Task: estimate the ML-hybrid DFT (HSE06) result for a Sn-on-Sb substitution in HfTcFeSb [#216] (remark: further charges may be stable).
Answer: transition level ε(0/-1) measured from the VBM 0.05 eV

Task: estimate the ML-hybrid DFT (HSE06) result for a Br-on-S substitution in LiCaYS3 [#12] (remark: further charges may be stable).
Answer: transition level ε(0/-1) measured from the VBM 3.05 eV

Q: What does ML-r2SCAN+rVV10 with HSE06 band edges give for Sr on Li's site in LiSrAs [P63/mmc] (remark: further charges may be stable)?
A: The transition level ε(0/-1) measured from the VBM is 1.77 eV.

Q: What does ML-r2SCAN with HSE06 band edges give for Se on Cd's site in CdZnS2 [P-4m2] (remark: further charges may be stable)?
A: The transition level ε(0/-1) measured from the VBM is 2.11 eV.

Task: estimate the ML-hybrid DFT (HSE06) result for Pt on O's site in Sr2OBrCl [C2/m] (remark: further charges may be stable).
Answer: transition level ε(0/-1) measured from the VBM 3.43 eV

Q: What does ML-r2SCAN with HSE06 band edges give for a N-on-O substitution in CaMn2(PO4)2 [#15] (remark: further charges may be stable)?
A: The transition level ε(0/-1) measured from the VBM is 1.63 eV.

Task: estimate the ML-r2SCAN+rVV10 with HSE06 band edges result for a N-on-Se substitution in magnesium selenide (MgSe) [#186] (remark: further charges may be stable).
Answer: transition level ε(0/-1) measured from the VBM 0.88 eV

Task: estimate the ML-r2SCAN with HSE06 band edges result for a F-on-O substitution in palladium(II) selenate (PdSeO4) [#15] (remark: further charges may be stable).
Answer: transition level ε(0/-1) measured from the VBM 1.50 eV

Task: estimate the ML-hybrid DFT (HSE06) result for a Ba-on-Ge antisite defect in BaGeN2 [#33] (remark: further charges may be stable).
Answer: transition level ε(0/-1) measured from the VBM 1.27 eV

Q: What does ML-hybrid DFT (HSE06) give for a C-on-Sb substitution in ZnAlSbTe [#160] (remark: further charges may be stable)?
A: The transition level ε(0/-1) measured from the VBM is 0.04 eV.

Task: estimate the ML-DD-RSH-CAM result for a Ni-on-Ga substitution in Ga2GeSe [#122] (remark: further charges may be stable).
Answer: transition level ε(0/-1) measured from the VBM 0.50 eV

Task: estimate the ML-hybrid DFT (HSE06) result for Te vacancy in ErAgTe2 [P-421m] (remark: further charges may be stable; 4f levels left out).
Answer: transition level ε(0/-1) measured from the VBM 1.36 eV

Task: estimate the ML-hybrid DFT (HSE06) result for a Br-on-Se substitution in SrIn2Se4 [#70] (remark: further charges may be stable).
Answer: transition level ε(0/-1) measured from the VBM 2.31 eV

Task: estimate the ML-r2SCAN with HSE06 band edges result for Ba vacancy in BaLa2IrO6(O2) [P2/m] (remark: further charges may be stable).
Answer: transition level ε(0/-1) measured from the VBM 0.59 eV

Q: What does ML-hybrid DFT (HSE06) give for a Sb-on-Fe antisite defect in VFeSb [#216] (remark: further charges may be stable)?
A: The transition level ε(0/-1) measured from the VBM is 1.19 eV.

Task: estimate the ML-hybrid DFT (HSE06) result for a N-on-Ra antisite defect in RaCeN2 [#8] (remark: further charges may be stable).
Answer: transition level ε(0/-1) measured from the VBM 0.87 eV

Task: estimate the ML-r2SCAN with HSE06 band edges result for a Ga-on-Cd substitution in cadmium carbodiimide (CdCN2) [#166] (remark: further charges may be stable).
Answer: transition level ε(0/-1) measured from the VBM 2.69 eV

Task: estimate the ML-DD-RSH-CAM result for a Sb-on-Cs antisite defect in Cs6GdScSb2O11 [#15] (remark: further charges may be stable).
Answer: transition level ε(0/-1) measured from the VBM 4.75 eV

Task: estimate the ML-DD-RSH-CAM result for a vacancy on the O sublattice in Ca2MnTaO6 [#14] (remark: further charges may be stable).
Answer: transition level ε(0/-1) measured from the VBM 3.39 eV

Q: What does ML-r2SCAN with HSE06 band edges give for a Zr-on-S substitution in Mo3HSF23 [#105] (remark: further charges may be stable)?
A: The transition level ε(0/-1) measured from the VBM is 3.88 eV.

Task: estimate the ML-hybrid DFT (HSE06) result for the Br self-interstitial in Li4H2BrClO2 [#62] (remark: further charges may be stable).
Answer: transition level ε(0/-1) measured from the VBM 2.35 eV

Q: What does ML-DD-RSH-CAM give for a Ge-on-Mg substitution in Cs4Mg3I10 [#64] (remark: further charges may be stable)?
A: The transition level ε(0/-1) measured from the VBM is 3.97 eV.

Q: What does ML-r2SCAN with HSE06 band edges give for Ga vacancy in GaBN2 [P3m1] (remark: further charges may be stable)?
A: The transition level ε(0/-1) measured from the VBM is 1.19 eV.

Q: What does ML-r2SCAN with HSE06 band edges give for a K-on-O substitution in oxygen difluoride (OF2) [#44] (remark: further charges may be stable)?
A: The transition level ε(0/-1) measured from the VBM is 3.21 eV.